Within ML-r2SCAN+rVV10, melt-quenched amorphous Si17C66H17 (at.%, mass density 2.374 g cm⁻³) (remark: a learned potential made the glass) is found to have a Young's modulus of 203 GPa.
Within ML-r2SCAN+rVV10, melt-quenched amorphous Hf0.56La0.39Zr0.05O1.427N0.252 (remark: a learned potential made the glass) is found to have a Young's modulus of 112 GPa.
Within ML-r2SCAN+rVV10, melt-quenched amorphous (MgO)0.8(TiO2)0.12(HfO2)0.08 (remark: a learned potential made the glass) is found to have a Young's modulus of 129 GPa.
Within ML-r2SCAN+rVV10, amorphous In49Ga43Ag8 oxide (remark: a learned potential made the glass) is found to have a Young's modulus of 106 GPa.
Within ML-r2SCAN+rVV10, amorphous Si85B10Co5 oxynitride with 40% N (remark: a learned potential made the glass) is found to have a Young's modulus of 127 GPa.
a-Ni78Mg9Si13 was studied in ML-r2SCAN (remark: a learned potential made the glass; the modulus is about 15% above a fully relaxed glass's), where its Young's modulus equals 118 GPa.
melt-quenched amorphous Ge29As43S28 was studied in ML-r2SCAN+rVV10 (remark: a learned potential made the glass), where its Young's modulus equals 34 GPa.
Within ML-r2SCAN+rVV10, amorphous Ge20Ta55Se25 (remark: a learned potential made the glass) is found to have a Young's modulus of 102 GPa.
Within ML-r2SCAN+rVV10, amorphous Cr52Ta40Y8 oxide (remark: a learned potential made the glass) is found to have a Young's modulus of 66 GPa.
Within ML-r2SCAN+rVV10, melt-quenched amorphous (In2O3)0.493(SnO2)0.313(MgO)0.194 (remark: a learned potential made the glass) is found to have a Young's modulus of 114 GPa.
Within ML-r2SCAN+rVV10, melt-quenched amorphous (HfO2)0.78(Nb2O5)0.22 (remark: a learned potential made the glass) is found to have a Young's modulus of 120 GPa.
melt-quenched amorphous Si20Sb19Te61 was studied in ML-r2SCAN+rVV10 (remark: a learned potential made the glass), where its Young's modulus equals 18 GPa.
Within ML-r2SCAN+rVV10, amorphous Sc87Al13 oxynitride with 10% N (remark: a learned potential made the glass) is found to have a Young's modulus of 142 GPa.
amorphous Fe64Co20B8Ni8 was studied in ML-r2SCAN (remark: a learned potential made the glass; the modulus is about 15% above a fully relaxed glass's), where its Young's modulus equals 153 GPa.
melt-quenched amorphous Si18C52N23O7 (mass density 2.413 g cm⁻³) was studied in ML-r2SCAN+rVV10 (remark: a learned potential made the glass), where its Young's modulus equals 187 GPa.
Within ML-r2SCAN+rVV10, melt-quenched amorphous (La2O3)0.333(ZrO2)0.4(HfO2)0.267 (remark: a learned potential made the glass) is found to have a Young's modulus of 104 GPa.